Learned estimates of DFT results for materials that may not exist (not calculations).

Crystal & Space group & System & Functional & Remark & Result \\
\hline
NiCo$_2$Se$_4$ & Fd-3m, no. 227 & - & ML-r2SCAN & - & formation energy from the elements -0.37 eV/atom \\
SrCaAl$_{10}$Cu$_7$Pd$_2$Rh & Cmmm, no. 65 & - & ML-r2SCAN & - & B$_0$ 106 GPa \\
K$_2$RbCo$_3$Cl$_9$ & R-3m, no. 166 & - & ML-r2SCAN+U+rVV10 & - & average electron effective mass 30 mₑ \\
Sr3SnO & Pm-3m & (110) surface & ML-RPBE & - & DFT (RPBE) adsorption energy for N* 0.60 eV \\
V$_2$Si$_{10}$HgH$_{10}$N$_{10}$O$_{16}$ & C2/c, no. 15 & - & ML-r2SCAN+rVV10 & - & hole effective mass 8.8 mₑ \\
In$_{0.5}$Ga$_{0.5}$As$_{0.5}$P$_{0.5}$–In$_{0.375}$Al$_{0.5}$Ga$_{0.125}$As heterointerface, strained to GaAs (001) & - & - & ML-HSE06 + spin-orbit coupling & this method failed a lab check & conduction band offset (In$_{0.375}$Al$_{0.5}$Ga$_{0.125}$As relative to In$_{0.5}$Ga$_{0.5}$As$_{0.5}$P$_{0.5}$) 0.25 eV \\
copper(I) aluminate & R-3m, no. 166 & neutral O vacancy (VO), oxygen chemical potential at its upper limit & ML-r2SCAN & - & energy of formation 6.09 eV \\
In$_4$Se$_3$ (100) covered by LiCl (100), lattice match 2 & - & - & ML-r2SCAN+rVV10 & this method failed a lab check & ideal work of separation (W$_{sep}$) 0.19 J/m2 \\
Bi4TaO8Br & Pbcn & - & ML-r2SCAN & - & formation energy from the elements -1.79 eV/atom \\
CeNiFe4 & I4/mmm & - & ML-r2SCAN & - & shear modulus of elasticity 46.6 GPa \\
AgAlCr4S8 & F-43m & Cr vacancy & ML-r2SCAN with HSE06 band edges & further charges may be stable & transition level ε(0/-1) measured from the VBM 0.83 eV \\
Al$_{0.56}$Na$_{0.23}$Hf$_{0.21}$O$_{1.38}$ glass & - & - & ML-r2SCAN+rVV10 & a learned potential made the glass & formation energy per atom -3.20 eV/atom \\